Properties predicted by machine learning for real and hypothetical materials (not calculations):

According to an ML model of a dielectric-dependent hybrid + spin-orbit coupling, the K0.5Ag0.5Ta0.5Nb0.5O3/YInO3 interface, strained to SrHf0.5Sn0.5O3 (001) (remark: this method failed a lab check) has a conduction band step from K0.5Ag0.5Ta0.5Nb0.5O3 to YInO3 of 1.44 eV.
At the ML-r2SCAN+rVV10 with HSE06 band edges level, ScB12(100) on LaCuO2(11-20), coincidence cell 3 (remark: this method failed a lab check) shows a Schottky barrier height for electrons of 1.25 eV.